Surrogate-model predictions

ML-predicted HSE06 hybrid DFT gives substitutional Ca on the Sn site paired with substitutional N on the O site (Ca_{Sn}–N_{O}) in rutile stannic oxide (P42/mnm, no. 136) a pair binding energy (Ca_{Sn}[−] + N_{O}[4+] -> (Ca_{Sn}-N_{O})[3+], positive means attraction) of 3.98 eV. ML-estimated HSE06 hybrid DFT gives Al on Ga's site next to As on O's site in beta-Ga2O3 (C2/m) a pair binding energy (Fermi level at the conduction band minimum, positive means attraction) of -0.18 eV. ML-predicted HSE06 hybrid DFT predicts that Ga on Ti's site next to Mn on Ti's site in rutile TiO2 (P42/mnm) has a pair binding energy (neutral pair from neutral constituents, positive means attraction) of 0.66 eV. ML-HSE06 hybrid DFT gives substitutional Sc on the Be site paired with F at an interstitial site (Sc_{Be}–F_{i}) in α-beryllia a pair binding energy (Fermi level at the conduction band minimum, positive means attraction) of 1.33 eV. estimated HSE06 hybrid DFT predicts that substitutional Lu on the Sc site paired with an O-site vacancy (Lu_{Sc}–V_{O}) in cubic scandium(III) oxide has a pair binding energy (Lu_{Sc}[0] + V_{O}[−] -> (Lu_{Sc}-V_{O})[−], positive means attraction) of 0.07 eV. estimated HSE06 hybrid DFT predicts that substitutional As on the O site paired with substitutional Ge on the Zr site (As_{O}–Ge_{Zr}) in monoclinic zirconium oxide (P21/c, no. 14) has a pair binding energy (As_{O}[7+] + Ge_{Zr}[0] -> (As_{O}-Ge_{Zr})[7+], positive means attraction) of 1.46 eV. ML-HSE06 hybrid DFT gives substitutional P on the Si site paired with K at an interstitial site (P_{Si}–K_{i}) in tetragonal ZrSiO4 (zirconium orthosilicate) (I41/amd, no. 141) a pair binding energy (P_{Si}[−] + K_{i}[−] -> (P_{Si}-K_{i})[2−], positive means attraction) of 1.47 eV. ML-estimated HSE06 hybrid DFT predicts that substitutional Ca on the Al site paired with substitutional Nb on the La site (Ca_{Al}–Nb_{La}) in rhombohedral perovskite lanthanum aluminum oxide has a pair binding energy (Ca_{Al}[−] + Nb_{La}[2+] -> (Ca_{Al}-Nb_{La})[+], positive means attraction) of 0.79 eV. ML-estimated HSE06 hybrid DFT predicts that substitutional Hf on the Mg site paired with substitutional Na on the Mg site (Hf_{Mg}–Na_{Mg}) in periclase (magnesia) has a pair binding energy (neutral pair from neutral constituents, positive means attraction) of 6.04 eV. ML-HSE06 hybrid DFT gives substitutional Sc on the Ga site paired with substitutional Te on the P site (Sc_{Ga}–Te_{P}) in 3C-gallium(III) phosphide a pair binding energy (Sc_{Ga}[0] + Te_{P}[+] -> (Sc_{Ga}-Te_{P})[+], positive means attraction) of 0.07 eV. ML-estimated HSE06 hybrid DFT predicts that substitutional Fe on the Zn site paired with H at an interstitial site (Fe_{Zn}–H_{i}) in monoclinic InGaZnO4 (indium gallium zinc oxide) (P2/m, no. 10) (alloy with ordered site occupancy) has a pair binding energy (neutral pair from neutral constituents, positive means attraction) of 0.18 eV. ML-predicted HSE06 hybrid DFT gives substitutional Mo on the Ga site paired with H at an interstitial site (Mo_{Ga}–H_{i}) in zinc-blende gallium(III) antimonide a pair binding energy (Mo_{Ga}[+] + H_{i}[+] -> (Mo_{Ga}-H_{i})[2+], positive means attraction) of 0.05 eV. estimated HSE06 hybrid DFT gives substitutional Li on the Zr site paired with substitutional Re on the Hf site (Li_{Zr}–Re_{Hf}) in monoclinic HfZrO4 (hafnium zirconate) (Pc, no. 7) (alloy with ordered site occupancy) a pair binding energy (Li_{Zr}[3−] + Re_{Hf}[3−] -> (Li_{Zr}-Re_{Hf})[6−], positive means attraction) of -1.02 eV. estimated HSE06 hybrid DFT predicts that substitutional F on the O site paired with substitutional W on the La site (F_{O}–W_{La}) in A-type lanthanum(III) oxide has a pair binding energy (F_{O}[+] + W_{La}[0] -> (F_{O}-W_{La})[+], positive means attraction) of 0.2 eV. estimated HSE06 hybrid DFT predicts that substitutional Mg on the Al site paired with substitutional Sn on the Al site (Mg_{Al}–Sn_{Al}) in θ-aluminium oxide has a pair binding energy (Mg_{Al}[0] + Sn_{Al}[+] -> (Mg_{Al}-Sn_{Al})[+], positive means attraction) of 0.15 eV. ML-HSE06 hybrid DFT gives a C self-interstitial paired with Cl at an interstitial site (C_{i}–Cl_{i}) in cubic C (carbon) (Fd-3m, no. 227) a pair binding energy (C_{i}[−] + Cl_{i}[0] -> (C_{i}-Cl_{i})[−], positive means attraction) of 4.84 eV.